README: all listed values are machine-learned estimates of what the stated method would give and should not be cited as calculations or measurements. Some random noise has been added.

The pairing energy (isolated neutral defects minus neutral pair, positive if bound) for silicon containing F on a host lattice site and Sn occupying one Si site as nearest neighbours, according to estimated HSE06, is about 1.12 eV.
With exchange and correlation described by estimated HSE06, the binding energy (cost of moving the two defects far apart, all species neutral) for the Y_Si substitutional defect directly beside the Mg-on-Ge substitution in SiGe, ordered as zinc blende (the real alloy is random) is 2.8 eV.
The predicted defect binding energy (pair and separate parts all uncharged, positive means bound) for a single F interstitial as a nearest neighbour of the Au_Ge substitutional defect in SiGe, using estimated HSE06, is 1.0 eV.
Checked the estimated HSE06 overall binding energy for a complex of one vacancy and three Te and one B on adjoining lattice sites in Si (remark: all defects neutral) and got 9.0 eV.
We consider the vacancy-dopant cluster GeV in Si (Fd-3m) after capturing a single O interstitial, for which the estimated HSE06 sequential binding energy (energy with which the preformed neutral cluster holds one further neutral interstitial) is about 2.9 eV.
Q: What is the estimated HSE06 interstitial-to-cluster binding energy for the Hf_i defect added to a vacancy decorated with two In on adjacent substitutional sites in Si (remark: all defects neutral)? A: about 2.04 eV.
The estimated HSE06 prediction for the defect-defect binding energy of Ag occupying one Ge site adjacent to the La-on-Si substitution in SiGe, ordered as zinc blende (the real alloy is random) (remark: all defects neutral) is 1.7 eV.
